Values estimated by a neural network for materials that may not exist (not first-principles results):

Sn2Ge2Sb5 (No. 160), (11-23) facet
functional: an ML model of the study of adsorption in HSE06 (starting from r2SCAN's structures)
energy of oxygen adsorption with the Heyd–Scuseria–Ernzerhof (HSE06) functional: 0.70 eV

RbPt2S3 (No. 166), H interstitial defect
functional: ML-HSE06
remark: further charges may be stable
donor level (0/+1) above E_v: 1.12 eV